Surrogate-model predictions for materials that may not exist:

Gd2SiO4(CN2) (P-1), (010) surface, from the bulk band edges by ML-r2SCAN => E_vac − E_VBM 6.0 eV
Ag2ZnSn (P4/mmm) by ML-r2SCAN => Drude plasma frequency 8.1 eV
a-Al0.79Ca0.12Si0.09O1.1N0.26 by ML-r2SCAN (remark: a learned potential made the glass) => static relative permittivity 9
CrMnAu2 (I-4m2) by ML-r2SCAN => shear modulus 48 GPa